Sr3SbAs (Pmmn), (012) surface | ML-r2SCAN+rVV10 | ionization energy 2.97 eV
Cs3TeF (Pm-3m, #221), (1 1 0) surface | ML-r2SCAN+rVV10 | ionization energy 2.42 eV
Ba3(GdO3)2 (R-3c), (01-12) surface | ML-r2SCAN meta-GGA | ionization energy 3.41 eV
ordered GeSe0.2S0.8 (I4/m, #87), (0 0 1) surface | ML-r2SCAN meta-GGA | ionization energy 4.60 eV
SbAsO3 (P2/c), (101) surface | ML-r2SCAN meta-GGA | ionization energy 5.96 eV
LiAgPO3(OH) (P21), (001) surface | ML-r2SCAN+rVV10 | ionization energy 6.02 eV
Sr2GaAsSe5 (Cmc2_1, #36), (1 3 0) surface | ML-r2SCAN+rVV10 | ionization energy 4.91 eV
Ra3HgTa2O9 (P-3m1, #164), (10-10) surface | ML-r2SCAN meta-GGA | ionization energy 5.16 eV
Sb2SiS6 (P-1), (102) surface | ML-r2SCAN+rVV10 | ionization energy 6.08 eV
Sr(VO3)2 (Pa-3, #205), (1 1 1) surface | ML-DFT (PBEsol) | ionization energy 7.61 eV
Ba3AlN3 (Pnma, #62), (1 0 0) surface | ML-r2SCAN meta-GGA | ionization energy 1.52 eV
AsO9 (P-1), (10-1) surface | ML-r2SCAN+rVV10 | ionization energy 7.36 eV
strontium peroxide (I4/mmm, #139), (1 0 5) surface | ML-r2SCAN+rVV10 | ionization energy 4.20 eV
BaPdSc2O6 (P-31m, #162), (10-11) surface | ML-r2SCAN+rVV10 | ionization energy 5.12 eV
wurtzite-derived Zn3MoN4, (0 1 0) surface | ML-r2SCAN+rVV10 | ionization energy 5.63 eV
SrAuScTe3 (Cmcm), (010) surface | ML-r2SCAN+rVV10 | ionization energy 3.06 eV
RbNaSO4 (P3m1, #156), (11-20) surface | ML-r2SCAN+rVV10 | ionization energy 6.28 eV
LuAg2ScO4 (P-3m1, #164), (0001) surface | ML-r2SCAN meta-GGA | ionization energy 4.32 eV
BeHfN2 (R-3m, #166), (10-14) surface | ML-DFT (PBEsol) | ionization energy 4.44 eV
Mg2ZrTa2TeO12 (P2/c, #13), (0 1 0) surface | ML-r2SCAN meta-GGA | ionization energy 7.21 eV
Zn2HfO4 (C2/m, #12), (1 1 -1) surface | ML-r2SCAN meta-GGA | ionization energy 6.39 eV
Y2Zr2UGeO12 (P1, #1), (1 1 -1) surface | ML-r2SCAN meta-GGA | ionization energy 6.75 eV
PtCrSbO6 (P2_1, #4), (0 1 2) surface | ML-r2SCAN meta-GGA | ionization energy 6.37 eV
K4TcSb2Cl14 (P-1, #2), (0 1 1) surface | ML-r2SCAN+rVV10 | ionization energy 6.38 eV